Properties predicted by machine learning.

compound & space group & system & functional & remark & result \\
\hline
SiBYCaO$_x$ glass (Si:B:Y:Ca = 44:25:18:13) & - & - & ML-r²SCAN with HSE06's shift & a learned potential made the glass; this method failed a lab check & predicted Tauc gap 6.68 eV \\
Mg$_3$MnFe$_8$(11$\bar{2}$0) & No. 156 & - & ML-r2SCAN & - & specific surface energy 1.81 J m⁻² \\
Rh$_4$Ir$_4$Pt$_5$ & No. 123 & - & ML-r2SCAN & - & intraband plasma frequency 6.90 eV \\
SnRu2Se4 & P1 & (1-11) surface & ML-r²SCAN+rVV10 & - & specific surface energy 0.84 J m⁻² \\
AgNbO(SeO$_3$)$_2$ & No. 63 & - & ML-r²SCAN+rVV10 & - & conduction-band effective mass 1.52 m₀ \\
orthorhombic V$_3$B$_4$(001) on orthorhombic PtGeSe(010) & - & - & ML-r²SCAN+rVV10 & this method failed a lab check & interfacial work of separation 2.83 J m⁻² \\
tetragonal BST50(100) [perovskite (110)]/rhombohedral bismuth selenide (0001) & - & - & ML-r²SCAN+rVV10 with HSE06 band edges & - & barrier height for holes going from the film to the substrate -1.28 eV \\
BaLa3Al2Zn2Au6 & Cmmm & - & ML-PBEsol & - & shear modulus 20.2 GPa \\
NaSiBO4 & R3 & (10-11) surface & ML-r2SCAN & - & specific surface energy 1.03 J m⁻² \\
Nb$_2$Al$_{15}$Os$_9$S$_{24}$O$_{12}$ & No. 160 & $\mathrm{V_{S}}^{0}$ center, S-rich & ML-r2SCAN & - & defect formation energy 3.27 eV \\
cubic zinc selenide (111)A/Gd$_3$TaO$_7$(110) (Cmcm) & - & - & ML-r²SCAN+rVV10 with HSE06 band edges & 4f levels left out & barrier height for holes going from the film to the substrate 1.88 eV \\
RuSb$_3$O$_6$(101) & No. 4 & - & ML-r²SCAN+rVV10 & - & specific surface energy 0.46 J m⁻² \\
ordered Mg$_{0.25}$Cd$_{0.75}$S & No. 215 & at 300 K & ML-r²SCAN+rVV10 & - & lattice thermal conductivity κ$_l$ in the absence of isotopic disorder 8.4 W/(m K) \\
gallium antimonide/In$_{0.8125}$Ga$_{0.1875}$P$_{0.6875}$Sb$_{0.3125}$ heterostructure, coherently strained to (001)-oriented InAs & - & - & ML-HSE06+SOC & this method failed a lab check & barrier height for electrons going from the first layer to the second layer -0.48 eV \\
MgCuSn & P-3m1 & (0001) surface & ML-PBEsol & - & specific surface energy 0.71 J m⁻² \\
Li$_5$YS$_4$ & No. 10 & at 300 K & ML-r²SCAN+rVV10 & - & lattice thermal conductivity κ$_l$ in the absence of isotopic disorder 3.14 W/(m K) \\
stack with a mixed oxide of indium (75%) and calcium (25%) between amorphous SiO$_2$ and amorphous HfO$_2$ & - & - & ML-r2SCAN & a learned potential made the glass; this method failed a lab check; the HfO2 is largely crystalline & threshold voltage shift ΔV$_{th}$ -0.399 V \\
SiC & No. 160 & $\mathrm{Sn_{i}}$ center, in the growth that favours it most & ML-r²SCAN with HSE06 band edges & further charges may be stable & formation energy with the Fermi level at midgap 8.67 eV \\
CaPb(CO3)2 & P-1 & at 300 K & ML-r2SCAN & - & lattice thermal conductivity κ$_l$ in the absence of isotopic disorder 1.42 W/(m K) \\
Ca$_8$Au$_3$Si$_{12}$ & No. 65 & $\mathrm{V_{Ca}}^{0}$ center, Ca-rich & ML-r2SCAN & - & defect formation energy 3.23 eV \\
monolayer SnO on Pt(100) & - & - & ML-r²SCAN+rVV10 with HSE06 band edges & this method failed a lab check & E$_c$ − E$_F$ at the interface 2.04 eV \\
AlSiLaO$_x$ glass (Al:Si:La = 51:30:19) & - & - & an ML model of a learned potential & - & mass density 3.47 g/cc \\
HFeGe$_2$O$_6$ & No. 88 & $\mathrm{V_{O}}^{0}$ center, O-rich & ML-r²SCAN+U & - & defect formation energy 3.28 eV \\
SrZrV$_2$O$_8$ & No. 12 & - & ML-r2SCAN & - & hole effective mass 2.69 m₀ \\
Y$_6$Si$_2$C & No. 14 & - & ML-r2SCAN & - & shear modulus 38.3 GPa \\
TiC$_8$(110) & No. 69 & - & ML-r2SCAN & - & specific surface energy 1.63 J m⁻² \\
Hf$_3$CrAl$_2$C$_2$ & No. 11 & - & ML-r2SCAN & - & predicted band-gap energy 0.00 eV \\
ScZn(111) & No. 221 & - & ML-r2SCAN & - & workfunction 3.40 eV \\
Nb$_2$Ge$_5$TeSe$_6$ & No. 121 & - & ML-r²SCAN+rVV10 & - & shear modulus 28.1 GPa \\
Sc$_3$FeAl$_5$(01$\bar{1}$2) & No. 166 & - & ML-r2SCAN & - & specific surface energy 1.56 J m⁻² \\
Rb2Na3I5 & C2/m & - & ML-r²SCAN+rVV10 & - & E$_f$ -1.55 eV per atom \\
Cs$_2$WO$_2$Se$_2$ & No. 12 & - & ML-r²SCAN+rVV10 & - & hole effective mass 2.16 m₀ \\